Q: What does ML-r²SCAN give for NiCu₂Sc₆Ba₃O₁₆ (P2₁/c, monoclinic)?
A: The mean lattice thermal conductivity with one isotope of each element at 300 K by the Boltzmann equation in r2SCAN is 3 W/(m K).

Task: estimate the ML-r2SCAN+rVV10 result for GaTaCo₂ (P4/mmm, tetragonal).
Answer: bulk modulus 203 GPa

Q: What does ML-r2SCAN+rVV10 give for the PtTe₂/1L WSSe (S side down) contact?
A: The unrelaxed work of separation is 0.3 J/m².

Task: estimate the ML model of a learned potential result for amorphous Mg42Si28Y25Ti5 oxynitride with 31% N.
Answer: density 3.7 g/cm³

Task: estimate the ML-PBEsol result for the (301) surface of Mo2CoB2 (P2/m).
Answer: surface energy 3.5 J/m²

Q: What does ML-r²SCAN give for NbLaO₄ (P2/c, monoclinic) (remark: without LO-TO splitting)?
A: The highest zone-center phonon frequency is 790 cm⁻¹.

Q: What does ML-r2SCAN+rVV10 with HSE06 band edges give for pyrochlore Bi₂Ir₂O₇(100)/hexagonal WSe₂(0001) (remark: this method failed a lab check)?
A: The electron barrier is 0.5 eV.

Task: estimate the ML-HSE06 result for glassy Si₀.₅₈Y₀.₂₈Ti₀.₁₄O₁.₈₆ (remark: a learned potential made the glass).
Answer: predicted gap with tail states 4.7 eV

Q: What does ML-r2SCAN+rVV10 give for AgK₃Cs₂P₂ (Fmm2, orthorhombic)?
A: The hole mass is 2.2 m_e.

Task: estimate the ML-r2SCAN+rVV10 result for amorphous Al62La29Nb9 oxide (remark: a learned potential made the glass).
Answer: Young's modulus 106 GPa

Q: What does ML-r²SCAN give for the (001) face of Al₅RhCo₄ (P4/mmm, tetragonal)?
A: The adsorption energy of F by r2SCAN is -1.6 eV.

Q: What does ML-r²SCAN give for Rh₁₄FeSi (P4/mmm, tetragonal)?
A: The predicted band gap is 0.0 eV.

Q: What does ML-r²SCAN give for YZr8Ti6O4 (P-6m2)?
A: The predicted band gap is 0.0 eV.

Q: What does ML-r2SCAN+rVV10 with HSE06 band edges give for cubic HfPdSn(110) with a trigonal La₂O₂Se(0001) overlayer?
A: The valence offset (film less substrate) is -2.1 eV.

Q: What does ML-r2SCAN+rVV10 give for AlAu₂Sr₆ (Fmmm, orthorhombic)?
A: The plasma frequency is 3.0 eV.

Q: What does ML-r2SCAN+rVV10 give for the (302̄) face of Hg₂S₂O₅ (Pm, monoclinic)?
A: The surface energy is 0.3 J/m².

Task: estimate the ML-r²SCAN result for Mn in dilute solid solution in hexagonal close-packed Mo.
Answer: heat of solution from its element 0.3 eV

Task: estimate the ML-HSE06 + spin-orbit coupling result for In0.3125Ga0.6875Sb/In0.1875Al0.625Ga0.1875As0.4375Sb0.5625 on InP(001) (remark: this method failed a lab check).
Answer: hole barrier from the first layer into the second 0.7 eV

Task: estimate the ML-r2SCAN+U, with HSE06's ε∞ result for layered perovskite Ti₂Sm₂O₇.
Answer: static dielectric constant 42

Q: What does ML-r²SCAN give for the (100) face of FeW₈ (I4/mmm, tetragonal)?
A: The adsorption energy of F by r2SCAN is -2.0 eV.

Task: estimate the ML-r2SCAN with HSE06's shift result for glassy Ca₀.₅Zn₀.₂₉Si₀.₂₁O₁.₂₁ (remark: a learned potential made the glass; this method failed a lab check).
Answer: predicted Tauc gap 4.2 eV

Task: estimate the ML-r2SCAN+rVV10 with HSE06 band edges result for P2/c ScTaO4(010) on Fm-3m LiCl(100), fit 2.
Answer: valence offset (film less substrate) -0.3 eV

Q: What does ML-r2SCAN+rVV10 give for the Ru(112̄0)/1L phosphorene contact?
A: The unrelaxed work of separation is 6.1 J/m².

Q: What does ML-r²SCAN give for Rh3Al on amorphous Al2O3 (remark: a learned potential made the glass; this method failed a lab check)?
A: The effective work function is 4.6 eV.